compound & space group & case & theory & formation energy E$_{f}$ [eV] \\
\hline
Y$_{2}$OSe$_{2}$ & Pnma, no. 62 & neutral O vacancy (V$_{O}$), under oxygen-rich conditions & ML-DFT-r2SCAN & 6.71 \\